Rough figures, taken from calculations and perturbed at random.

For Al0.625Ga0.375P/AlP on Al0.625Ga0.375P(001), we find the approximate HSE06+SOC ΔEc (second layer relative to the first layer) to be -0.36 eV.
Applied to Au migration by the interstitial mechanism in Si3N4 (P63/m, β-phase, charge +1), approximate HSE06 hybrid DFT gives the migration barrier along [0 0 1] as 0.11 eV.
Using approximate HSE06 hybrid DFT, we find that the complex binding energy for neutral defects (positive if bound) for the Va_B–C_N center in boron nitride (F-43m, No. 216) (remark: C_N–v_B can rearrange into a lower defect) is about 1.90 eV.
Estimated migration energy (Em) for three-dimensional transport for In migration by the interstitial mechanism in SrTiO3 (I4/mcm, tetragonal, charge +3) (approximate HSE06 hybrid DFT): about 0.6 eV.
The approximate r2SCAN+rVV10 with HSE06 band edges prediction for the ΔEc (top layer relative to the bottom layer) of MoSSe/WTeSe bilayer is about 0.1 eV.
[approximate r2SCAN with HSE06 band edges] The n-type Schottky barrier height for ZrMo2/GaN(0001) (remark: this method failed its lab check) is 1.75 eV.
As for the Sn-for-Si substitution at plane 2, site 1 (4-fold coordinated by Si) in a-Mo0.33Si0.67-on-Si contact sample 2, the electron Schottky barrier shift ΔφBn with approximate HSE06 (Ansatz, unrelaxed, k points: 2, spin orbit: False) comes out at -0.2 eV.
The Gibbs energy of GB segregation that approximate r2SCAN meta-GGA assigns to Ni dissolved in Ag at 800 K is -0.12 eV.
Result for a GaSb/In0.0625Al0.9375P0.1875Sb0.8125 heterostructure on a (110) GaSb substrate, approximate HSE06+SOC level, ΔEv (first layer relative to the second layer): 0.4 eV.
The approximate HSE06 hybrid DFT number for the transition level (0/-2) below Ec of the Va_O–C_O center in ferroelectric orthorhombic hafnium dioxide is 1.8 eV.
This section concerns the Ga_Al–Cl_O center in corundum (aluminium oxide), whose metastable acceptor level (0/-1) above Ev in approximate HSE06 hybrid DFT is 6.2 eV.
Evaluating the ΔEv (first layer relative to the second layer) for In0.9375Al0.0625P/In0.5Ga0.5As on InP(001) with approximate HSE06+SOC gives about -0.53 eV.
For the Va_Mo–Se_S center in molybdenite (molybdenum(IV) sulfide) (P63/mmc, No. 194), approximate HSE06 hybrid DFT gives the complex binding energy for neutral defects (positive if bound) as -0.1 eV.
The approximate r2SCAN meta-GGA functional places the E_rel (lowest found at r = 4.78 Å, q = 0, zero at the nearest pair) for the Ti_In–N_O center in bixbyite indium sesquioxide at about 0.30 eV.
Within approximate r2SCAN meta-GGA, the interface segregation energy E_seg with respect to bulk Si for substitutional Ga on Ge or Si sites at the Si0.75Ge0.25/Si(001) interface (impurity sheet density 0.84×10¹⁴ cm⁻²) (remark: the alloy is an ordered stand-in) comes to about -0.16 eV.
Approximate HSE06 hybrid DFT puts the dopant energy at the interface relative to that in bulk Al0.25Ga0.75As for Fe substituting for Al or Ga at the Al0.25Ga0.75As/GaAs(001) interface (impurity sheet density 1.56×10¹⁴ cm⁻²) at about 0.0 eV.
